ML estimates for materials that may not exist.

With ML-r2SCAN, we obtain for amorphous Mo56Ge19P25 (remark: a learned potential made the glass) a density of 8.05 g/cm³.

With an ML model of a dielectric-dependent hybrid + spin-orbit coupling, we obtain for the SrTi0.75Zr0.25O3/SrSn0.75Zr0.25O3 interface on a (001) SrTiO3 substrate (remark: this method failed a lab check) a hole barrier from the first layer into the second of 0.76 eV.